Estimates for ideal, clean interfaces

Q: What does estimated r²SCAN+rVV10 give for orthorhombic PdGe (101) on an orthorhombic Sr<sub>2</sub>Sn (001) substrate (remark: this method failed a lab check: work of separation)?
A: The work of separation is 1.73 J/m².

Q: What does estimated r²SCAN+rVV10 give for monoclinic ZrTe<sub>3</sub> (10-1) on an orthorhombic YF<sub>3</sub> (010) substrate (remark: this method failed a lab check: work of separation)?
A: The work of separation is 0.33 J/m².

Q: What does estimated r²SCAN+rVV10 give for Cmcm YSi(001) on P63/mmc Er(0001)?
A: The work of separation is 2.23 J/m².

Q: What does estimated r²SCAN+rVV10 give for Fm-3m GdSb(100) on F-43m CuI(110) (remark: this method failed a lab check: work of separation)?
A: The work of separation is 0.52 J/m².